Crystal & Space group & Theory & E$_{f}$ [eV per atom] \\
\hline
Pd$_{3}$Rh$_{2}$Ti$_{4}$ & C2/m & ML-r2SCAN meta-GGA & -0.63 \\